Properties predicted by machine learning for possibly hypothetical materials

ML-r²SCAN+rVV10 with HSE06 band edges gives BiOI monolayer supported on NiTe2 (remark: this method failed a lab check) an electron injection barrier of -0.15 eV.

ML-r²SCAN+rVV10 predicts that Ga2AsP(112) [zincblende (110)] deposited on TiO2(112) (I4_1/amd), fit 2 (remark: this method failed a lab check) has a separation work of 0.54 J m⁻².

ML-r²SCAN+rVV10 predicts that amorphous Al35.2Si4.9Y4.5O27.7N27.7 (remark: a learned potential made the glass) has an energy of formation from the elements of -2.27 eV atom⁻¹.

ML-r²SCAN predicts that a (100) slab of Tl3La2BiSe6 in C2/m, monoclinic has a r2SCAN-calculated hydrogen adsorption energy ΔE_H of 1.07 eV.

ML-r²SCAN gives ScAg2BS4 in P1, triclinic an effective mass of a hole (m*h) of 1.23 mₑ.

ML-r²SCAN gives Na2Cr2SiS6 in C2/m, monoclinic a formation energy from the elements of -1.13 eV atom⁻¹.

ML-HSE06 gives TlZnAsSe3 in Pmn2_1, orthorhombic a predicted E_gap of 1.97 eV.

ML-r²SCAN+rVV10 predicts that a (310) slab of FrAuCl4 in Im-3m, cubic (from the bulk band edges) has a valence band maximum below the vacuum level of 7.30 eV.